None of the values below was calculated or measured; each is a machine-learned estimate of what the named method would yield. Some random noise has been added.

At the ML-HSE06 level, the association energy (energy released on pairing, with all species neutral) for the first-neighbour pair formed by Al occupying one Ge site and substitutional H on the Si site in SiGe is about 1.2 eV.
Next is a single AsBi2V defect in germanium (remark: all defects neutral), where ML-HSE06 puts the overall binding energy at 5.08 eV.
The ML-HSE06 functional places the interstitial-to-cluster binding energy for the complex formed when Al at an interstitial site joins a vacancy whose nearest neighbours include two Ga in Ge (Fd-3m) (remark: all defects neutral) at about 4.6 eV.
The short answer is that the ML-HSE06 pair binding energy (energy of the isolated neutral defects minus that of the neutral pair) for La substituting for Si paired with substitutional Co on the Si site at nearest-neighbour distance in silicon is 1.54 eV.
Our ML-HSE06 estimate of the pair stabilization energy (energy saved by combining two neutral defects into a neutral complex) for Na at an interstitial site as a nearest neighbour of one Pt atom in place of a host Ge atom in SiGe, ordered as zinc blende (the real alloy is random) is 1.60 eV.
The ML-HSE06 functional places the defect binding energy (pair and separate parts all uncharged, positive means bound) for F at a site normally held by Ge and an extra Co atom between lattice sites side by side in SiGe, ordered as zinc blende (the real alloy is random) at about 2.9 eV.
ML-HSE06 incremental interstitial binding energy for germanium containing the F_i defect attached to the AsV complex (remark: all defects neutral): 1.7 eV.
Turning to interstitial Ni directly beside an extra Mn atom between lattice sites in SiGe, ordered as zinc blende (the real alloy is random) (remark: all defects neutral), the ML-HSE06 defect-pair binding energy amounts to 1.3 eV.
The binding energy that ML-HSE06 assigns to Cu at a site normally held by Si immediately neighbouring the Sc interstitial in SiGe, ordered as zinc blende (the real alloy is random) (remark: all defects neutral) is 2.9 eV.
The ML-HSE06 value of the pair binding energy (neutral charge states, negative if unbound) for substitutional As paired with Ru on the Ge sublattice at nearest-neighbour distance in germanium is 0.9 eV.
The ML-HSE06 value of the trapping energy (energy released when the neutral cluster binds one more neutral interstitial) for the defect in Si (Fd-3m) made by adding the Ag_i defect to a complex of one vacancy and two Bi on adjoining lattice sites is 2.84 eV.
The binding energy (energy released when two neutral defects form a neutral pair) that ML-HSE06 assigns to the nearest-neighbour configuration of interstitial Zn and Cl substituting for Ge in germanium is about 2.6 eV.
Q: What is the ML-HSE06 pairwise binding energy for SiGe with vanadium substituting for Ge sitting right next to one La atom in place of a host Si atom (remark: all defects neutral)? A: 2.95 eV.
Question: For a vacant site bordered by one Si and two Be in substitutional positions in Ge (Fd-3m) (remark: all defects neutral), what is the total binding energy in ML-HSE06? Answer: about 1.28 eV.
The association energy (energy released on pairing, with all species neutral) for the nearest-neighbour pair of a single Re atom replacing Si and the Re-on-Si substitution in Si (Fd-3m), according to ML-HSE06, is 1.54 eV.
ML-HSE06 | a defect pair in SiGe with an empty Ge lattice site next to Fe occupying one Ge site | defect-pair binding energy (all species neutral, positive for attraction) | 0.3 eV
Note that the ML-HSE06 binding energy (cost of moving the two defects far apart, all species neutral) for the nearest-neighbour configuration of interstitial Ti and an extra Mo atom between lattice sites in germanium is 1.8 eV.
Estimated pair binding energy (energy of the isolated neutral defects minus that of the neutral pair) for a defect pair in SiGe (F-43m) with Se at a site normally held by Si next to the Cu_Ge substitutional defect (ML-HSE06): about 2.3 eV.
